Machine-learning estimates for known or invented materials (not calculations)

crystal & space group & case & method & remark & result \\
\hline
YAlCS & P1 & - & ML-HSE & - & energy of formation -1.1 eV/atom \\
La2C2Br & C2/c & - & ML-r2SCAN+rVV10 & - & bulk modulus 57 GPa \\
C2GeO7Ra2 & Fm-3m & - & ML-r²SCAN & - & mean electron mass 0.8 m_e \\
InAs channel with an a-Al0.8Ti0.2O1.6 dielectric & - & - & ML-r2SCAN with hybrid band edges & a learned potential made the glass; this method failed a lab check & electron barrier 3.0 eV \\
ordered Sc2Se0.5S2.5 & Pmmm & migration of the selenium vacancy, ion charge: 2, path: the easiest & ML-r2SCAN+rVV10 on a learned potential's paths & - & migration barrier 1.8 eV \\
BaLaNiS3 & P21 & - & ML-r2SCAN and r2SCAN+rVV10 & - & electronic permittivity 7.6 \\
C6H14N4S2 & P-1 & - & ML-HSE & - & estimated band gap 4.7 eV \\
ZnTe/InAs0.625P0.375 heterojunction, strained to ZnTe (001) & - & - & ML-HSE06 + SOC & this method failed a lab check & hole barrier from the first layer into the second 0.0 eV \\
crystalline Ta3NbC4 on amorphous HfO2 & - & - & ML-r²SCAN & a learned potential made the glass & unrelaxed work of separation 1.9 J/m² \\
Sc4TiAlGa2Ni2 & I-4m2 & - & ML-r²SCAN & - & bulk modulus 100 GPa \\
Si0.83Mg0.17O1.177N0.435 glass & - & - & ML-HSE & a learned potential made the glass & estimated gap with tail states 4.6 eV \\
AsMgNO6 & P-31c & - & ML-r²SCAN & - & shear modulus 75 GPa \\
Co2FeGa (210) surface & P4/mmm & - & an ML model of the study of adsorption in HSE06 (starting from r2SCAN's structures) & - & adsorption energy of OH by HSE06 -0.6 eV \\
amorphous Al79La21 oxynitride with 8% N & - & - & ML-r²SCAN & a learned potential made the glass & static dielectric constant 12 \\
orthorhombic FeAl6(001)/M'-GdTaO4(11-1) junction & - & - & ML-r2SCAN+rVV10 & this method failed a lab check & work of separation 1.2 J/m² \\
amorphous Ge40Se47Te13 & - & - & ML-HSE & a learned potential made the glass & estimated gap without tail states 1.8 eV \\